Estimated by a model fitted to DFT

Within ML-predicted HSE06, the P-on-Si substitution next to one Ba atom in place of a host C atom in 3C-SiC is found to have a binding energy (positive if they attract) (Fermi level at the valence band's top) of 0.01 eV. Within surrogate HSE06, the nearest-neighbour pair of the As_In substitutional defect and Ca occupying one In site in bixbyite In2O3 is found to have a binding energy (positive if they attract) (As_In(+2) + Ca_In(0) → As_In–Ca_In(+2)) of 0.72 eV. One H atom in an interstitial position next to Ti at a site normally held by Zn in wurtzite ZnO was studied in estimated HSE06, where its binding energy (positive if they attract) (Ti_Zn(+1) + H_i(+1) → Ti_Zn–H_i(+2)) equals -0.58 eV. A F_i interstitial beside an I_N substitution in wurtzite GaN was studied in ML-estimated HSE06, where its E_B (neutral) equals 3.4 eV. The Mg_C-Na_i pair in C in Fd-3m was studied in ML-predicted HSE06, where its binding energy of the complex formed via Mg_C(-1) + Na_i(+1) → Mg_C–Na_i(0) equals 2.76 eV. The Li_Hf-P_Hf complex in HfZrO4 in Pc (an ordered alloy) was studied in estimated HSE06, where its binding energy of the -4 complex equals 0.16 eV. A nearest-neighbor pair of an extra, interstitial oxygen atom and fluorine replacing an oxygen atom in α-quartz SiO2 was studied in surrogate HSE06, where its stabilization energy of the pair in F_O(+1) + O_i(-2) → F_O–O_i(-1) equals 5.5 eV. Within ML-predicted HSE06, the complex formed by La on a lattice site and an interstitial vanadium atom in diamond cubic silicon is found to have a binding energy (positive if they attract) (La_Si(-1) + vanadium_i(+1) → La_Si–vanadium_i(0)) of 1.1 eV. Within ML-estimated HSE06, Hf in place of one Ga atom paired with substitutional Ti on the Ga sublattice in zinc-blende GaAs is found to have a complex binding energy with E_F at mid-gap of 0.06 eV. Nb on Ga's site next to interstitial Na in zinc-blende GaP was studied in surrogate HSE06, where its fixed-charge binding energy for Nb_Ga(+2) + Na_i(+1) → Nb_Ga–Na_i(+3) equals -0.61 eV. Magnesium on the tin site paired with an extra, interstitial copper atom in rutile SnO2 in P42/mnm was studied in ML-HSE06, where its binding energy (positive if they attract) (Mg_Sn(0) + Cu_i(+2) → Mg_Sn–Cu_i(+2)) equals 1.68 eV. Br on O's site next to N on O's site in monoclinic Ga2O3 was studied in ML-estimated HSE06, where its binding energy for E_F pinned at the conduction band's bottom equals 0.6 eV. Within ML-predicted HSE06, a nearest-neighbor pair of a V_O vacancy and zinc on the lanthanum site in hexagonal La2O3 is found to have a binding energy (positive if they attract) (Zn_La(-1) + v_O(+1) → Zn_La–v_O(0)) of 0.63 eV. Within surrogate HSE06, substitutional C on the Zr site and Ta substituting for Zr on neighbouring sites in monoclinic ZrO2 is found to have a binding energy (attraction positive) for C_Zr(-2) + Ta_Zr(+1) → C_Zr–Ta_Zr(-1) of 0.67 eV. A complex of Fe replacing a Be atom and Y at a Be site in wurtzite BeO was studied in ML-predicted HSE06, where its charge-conserving binding energy for Fe_Be(-1) + Y_Be(-1) → Fe_Be–Y_Be(-2) equals 1.42 eV. A nearest-neighbor pair of substitutional N on the O sublattice and a Be atom occupying a Hf site in monoclinic HfO2 was studied in surrogate HSE06, where its binding energy of the +2 complex equals 4.38 eV. The La-on-Mo substitution next to the Be-on-Mo substitution in 2H-MoS2 was studied in ML-predicted HSE06, where its binding energy (positive if they attract) (Be_Mo(0) + La_Mo(-1) → Be_Mo–La_Mo(-1)) equals 1.53 eV. Within surrogate HSE06, a complex of Hf in place of one Al atom and Sn substituting for Al in α-Al2O3 in R-3c is found to have a binding energy (positive if they attract) (Fermi level at mid-gap) of -0.41 eV. The Cl_N-O_N complex in orthorhombic Si2N2O was studied in ML-HSE06, where its binding energy when E_F lies at the conduction band's bottom equals -0.59 eV. Within ML-estimated HSE06, a H interstitial paired with interstitial K in cubic Y2O3 in Ia-3 is found to have a binding energy evaluated at mid-gap of -0.17 eV. Within estimated HSE06, the Ge_Al substitutional defect as a nearest neighbour of Mo at a site normally held by La in rhombohedral perovskite LaAlO3 is found to have a reaction energy gain for Ge_Al(+1) + Mo_La(+3) → Ge_Al–Mo_La(+4) of -0.27 eV. Within ML-estimated HSE06, the Cd_Zr-Be_i pair in zircon, ZrSiO4 is found to have a pair binding energy at total charge -2 of 0.5 eV. Within ML-predicted HSE06, a complex of Be at a Ge site and P replacing a Ge atom in diamond-cubic Ge in Fd-3m is found to have a binding energy (positive if they attract) (Fermi level at mid-gap) of 0.74 eV. Within estimated HSE06, an extra Li atom between lattice sites adjacent to one W atom in place of a host Sn atom in α-SnO in P4/nmm is found to have a stabilization energy of the pair in W_Sn(0) + Li_i(+1) → W_Sn–Li_i(+1) of 0.16 eV. The As_O-Ti_O complex in antiferrodistortive SrTiO3 was studied in ML-predicted HSE06, where its E_B (neutral) equals 1.73 eV. Within ML-estimated HSE06, a single Hf atom replacing Al and one Na atom in an interstitial position side by side in wurtzite AlN is found to have a complex binding energy with E_F at the conduction band's bottom of 1.47 eV. Within ML-estimated HSE06, Be on Ga's site next to Y on In's site in In0.5Ga0.5As, with In and Ga in alternate (001) planes (the real alloy is mostly random) is found to have a binding energy for Be_Ga(-1) + Y_In(0) → Be_Ga–Y_In(-1) of 0.02 eV. Within ML-HSE06, a complex of a Be_Ce substitution and a Cu_i interstitial in ceria (CeO2) in Fm-3m is found to have a reaction energy gain for Be_Ce(-2) + Cu_i(+2) → Be_Ce–Cu_i(0) of 2.09 eV. One Ti atom in place of a host Ge atom and a single Mg atom replacing Ge side by side in rutile GeO2 was studied in ML-estimated HSE06, where its fixed-charge binding energy (q = -1) equals 0.23 eV. A nearest-neighbor pair of a Li atom at an interstitial site and K at a Zn site in InGaZnO4 in P2/m (an ordered alloy) was studied in ML-HSE06, where its binding energy for K_Zn(0) + Li_i(+1) → K_Zn–Li_i(+1) equals 0.3 eV. A complex of an extra H atom between lattice sites and the Ag_W substitutional defect at nearest-neighbour separation in bulk 2H-WS2 was studied in estimated HSE06, where its binding energy (positive if they attract) (Ag_W(-1) + H_i(+1) → Ag_W–H_i(0)) equals 1.15 eV. Within surrogate HSE06, a Ni_Ge substitution paired with an O atom at an interstitial site in zinc-blende SiGe (an ordered alloy) is found to have an energy released by the reaction Ni_Ge(-2) + O_i(0) → Ni_Ge–O_i(-2) of 0.55 eV.